A fitted model's guesses.

Compound & Functional & Schottky barrier to the conduction band [eV] \\
\hline
TiN (001)/LaScO₃ (010) interface & ML-r²SCAN+rVV10 with HSE06 band edges & 2.09 \\
Ir (001)/InTaO₄ (1̄11) interface & ML-r²SCAN+rVV10 with HSE06 band edges & 2.36 \\
Zn (0001)/CaO (001) interface & ML-r²SCAN+rVV10 with HSE06 band edges & 2.61 \\
Pd(001) on ZnO(10−10) (wurtzite structure) & ML-r²SCAN+rVV10 with HSE06 band edges & 0.63 \\
Zn (0001)/Nb₂O₅ (111) interface & ML-r²SCAN+rVV10 with HSE06 band edges & 0.48 \\
Ni (001)/CaZrO₃ (001) interface & ML-r²SCAN+rVV10 with HSE06 band edges & 1.85 \\
Cd (0001)/NaF (001) interface & ML-r²SCAN+rVV10 with HSE06 band edges & 3.68 \\
Li (110)/Li₂O (110) interface & ML-r²SCAN+rVV10 with HSE06 band edges & 2.39 \\
Pt (111)/anatase-type TiO₂ (101) interface & ML-r²SCAN+rVV10 with HSE06 band edges & 0.58 \\
K (110)/YVO₄ (100) interface & ML-r²SCAN+rVV10 with HSE06 band edges & 0.07 \\
Ir (111)/Sb₂O₃ (100) interface & ML-r²SCAN+rVV10 with HSE06 band edges & 1.51 \\
Sn(100) on BaO-ended BaSnO3(001) (cubic perovskite structure) & ML-r²SCAN+rVV10 with HSE06 band edges & -0.44 \\
Sn (100)/ZrO2-terminated BaZrO₃ (001) interface & ML-r²SCAN+rVV10 with HSE06 band edges & 1.46 \\
CuPd (110)/baddeleyite-type HfO₂ (1̄11) interface & ML-r²SCAN+rVV10 with HSE06 band edges & 2.32 \\
Pt₃Sn (111)/Ta₂O₅ (100) interface & ML-r²SCAN+rVV10 with HSE06 band edges & 0.97 \\
Al₃Sc (111)/MgF₂ (100) interface & ML-r²SCAN+rVV10 with HSE06 band edges & 2.34 \\
Tl (0001)/HfSiO₄ (100) interface & ML-r²SCAN+rVV10 with HSE06 band edges & 2.10 \\
RuAl (110)/Li₃PO₄ (110) interface & ML-r²SCAN+rVV10 with HSE06 band edges & 4.46 \\
Au(111) on LaScO3(100) (orthorhombic perovskite structure) & ML-r²SCAN+rVV10 with HSE06 band edges & 3.16 \\
Pd (001)/ZnTiO₃ (0001) interface & ML-r²SCAN+rVV10 with HSE06 band edges & 2.43 \\
CuPd(110) on Nb2O5(110) (B-type pentoxide structure) & ML-r²SCAN+rVV10 with HSE06 band edges & 1.41 \\
Co (0001)/diamond-type C (001) interface & ML-r²SCAN+rVV10 with HSE06 band edges & 4.37 \\
Na (110)/PbWO₄ (001) interface & ML-r²SCAN+rVV10 with HSE06 band edges & 0.49 \\
Rh(001) on BAs(110) (zinc blende structure) & ML-r²SCAN+rVV10 with HSE06 band edges & 1.60 \\
Cu(111) on PbWO4(001) (scheelite structure) & ML-r²SCAN+rVV10 with HSE06 band edges & 1.38 \\
AgMg (110)/bixbyite-type In₂O₃ (110) interface & ML-r²SCAN+rVV10 with HSE06 band edges & -0.33 \\
W (110)/NaCl (001) interface & ML-r²SCAN+rVV10 with HSE06 band edges & 2.62 \\
Ti (0001)/HfGeO₄ (001) interface & ML-r²SCAN+rVV10 with HSE06 band edges & 1.67 \\
CuAu (101)/Li-terminated LiAlO₂ (101) interface & ML-r²SCAN+rVV10 with HSE06 band edges & 3.20 \\
Pt₃Sn (111)/ZnWO₄ (010) interface & ML-r²SCAN+rVV10 with HSE06 band edges & 0.99 \\
Rh (001)/CaF₂ (110) interface & ML-r²SCAN+rVV10 with HSE06 band edges & 4.57 \\
K (110)/SrSnO₃ (001) interface & ML-r²SCAN+rVV10 with HSE06 band edges & -0.19 \\